A machine-learned model estimated all of the following values to approximate the stated functional; they are not calculations or measurements. Some random noise has been added.

Method: ML-r2SCAN+rVV10; property: interfacial work of separation; structure: Re(0001) on baddeleyite-structured ZrO₂(1̄11) with 13.5 boron atoms per square nanometre where the two meet (remark: this method failed a lab check: a work of adhesion's change between two substrates); value: 1.6 J/m^2.
When Ir(111) deposited over a sheet density of 2.1e14 oxygen atoms per cm² on corundum-structured Al₂O₃(011̄2) (remark: not checked against measurements) is treated with ML-DFT-r2SCAN, the impurity-modified work of separation is about 0.6 J/m^2.
Question: For the Bi(0001)/Sc₂O₃(110) boundary decorated with 5.1e14 atoms/cm² of boron (remark: not checked against measurements), what is the work of separation in ML-DFT-r2SCAN? Answer: 0.5 J/m^2.
For an overlayer of Pt₃Sn(111) on Y₂Si₂O₇(110) with 2.5 atoms of chromium per square nanometre at the buried interface (remark: this method failed a lab check: a work of adhesion's change between two substrates), the separation energy per unit area (after relaxation, impurity kept on the side that minimizes the energy) at the ML-r2SCAN+rVV10 level of theory is 1.5 J/m^2.
With ML-r2SCAN+rVV10, the relaxed work of adhesion for Sn(100) bonded to MoN(0001) with manganese at a dose of 7.0e14 cm^-2 in between (remark: this method has passed no lab check, and failed one on pairs that react) is about 2.03 J/m^2.
The entry for a film of Cu(111) on YTaO₄(010) with manganese at an areal density of 10.2 nm^-2 at the interface (remark: not checked against measurements) records the ML-DFT-r2SCAN relaxed separation work as 1.1 J/m^2.
The value we adopt for the ML-DFT-r2SCAN relaxed work of separation (cost per unit area of detaching the film, with the impurity on the more favourable face) of Mg(0001) on Ti₂N(111) with chlorine at an areal density of 7.8 nm^-2 between them (remark: not checked against measurements) is 0.4 J/m^2.
In this work, the relaxed work of separation (cost per unit area of detaching the film, with the impurity on the more favourable face) for Ru(0001) on C-ended WC(0001) with hydrogen at a dose of 6.2e14 cm^-2 between them (remark: this method has passed no lab check, and failed one on pairs that react) at the ML-r2SCAN+rVV10 level is 3.5 J/m^2.
For the work of adhesion (energy per area to part the interface into relaxed surfaces, leaving the impurity where the energy is lower) of Pd(001) on MoC(101̄0) with nitrogen at 10.9 atoms per nm² where the two meet (remark: not checked against measurements), ML-DFT-r2SCAN yields 1.79 J/m^2.
If you need the relaxed adhesion energy (work per area to split the interface, minimized over which surface keeps the impurity) for an overlayer of Pd(111) on RuO₂(100) with 1 ML of fluorine at the buried interface (remark: not checked against measurements), ML-DFT-r2SCAN gives about 1.3 J/m^2.
With exchange and correlation described by ML-DFT-r2SCAN, the relaxed interfacial work of separation for the CuPd(110)/ZnGa₂O₄(001) interface after the addition of 7.2 atoms/nm² of fluorine (remark: not checked against measurements) is 0.8 J/m^2.
Our ML-DFT-r2SCAN estimate of the relaxed film-substrate work of separation for the Ru(0001)/B-ended HfB₂(0001) stack with 5.0 atoms of chromium per square nanometre between the layers (remark: not checked against measurements) is about 3.11 J/m^2.
Modelling an overlayer of Sn(100) on ReB₂(112̄0) with sulfur at a dose of 8.0e14 cm^-2 at the buried interface (remark: this method has passed no lab check, and failed one on pairs that react) with ML-r2SCAN+rVV10, one finds that the film-substrate work of separation (including relaxation, with the impurity remaining on the surface where it is more stable) is about 0.8 J/m^2.
